Surrogate-model predictions for possibly hypothetical materials (not first-principles results)

ML-r2SCAN meta-GGA predicts that tetragonal YNiPb3 in #139 has a plasma energy ħω_p of 4.10 eV. ML-r2SCAN meta-GGA gives tetragonal TiFe6Ge in #123 a plasma energy ħω_p of 4.03 eV. ML-r2SCAN meta-GGA gives Sc5ZnInB2Ir3Ru4 in Pmm2 a plasma energy ħω_p of 3.64 eV. ML-r2SCAN meta-GGA predicts that Sc4V6W25 in P6322 has a plasma energy ħω_p of 3.27 eV. ML-r2SCAN meta-GGA predicts that hexagonal SnNbS2 in #187 has a plasma energy ħω_p of 4.16 eV. ML-r2SCAN meta-GGA predicts that tetragonal CaY3Ta6Al3InCo2 in #119 has a plasma energy ħω_p of 2.30 eV. ML-r2SCAN meta-GGA predicts that cubic V6NbGe in #200 has a plasma energy ħω_p of 2.85 eV. ML-r2SCAN meta-GGA predicts that RhPt2Co5 in P-31m has a plasma energy ħω_p of 5.76 eV.